1. NaMg3Al3Fe6O17 in P21: ML-r2SCAN, with HSE06's ε∞ static εr 12
2. Ag₂Ca₂CoO₂Se₂ in I4/mmm: ML-r2SCAN and PBEsol+U static εr 24
3. Ge₃O₁₀PbSi in Pnnm: ML-r2SCAN static εr 15
4. ZnV₂O₆ (zinc metavanadate) in C2/c: ML-r2SCAN static εr 11
5. HfLa₃MoO₁₆ in P1: ML-r2SCAN static εr 13
6. BaTmCuS3 in P21/m: ML-r2SCAN and HSE06 static εr 13
7. NbO(AsO4) in Pna21: ML-r2SCAN static εr 18
8. Ba₂O₆ScTa in Fm-3m: ML-r2SCAN+U and HSE06 static εr 37